Cs₂Nb₃S₁₂V in R-3m, #166 by ML-HSE06 hybrid DFT → estimated energy band gap 0.38 eV
Pb3MgSe4 in R-3m by ML-HSE06 hybrid DFT → estimated energy band gap 0.78 eV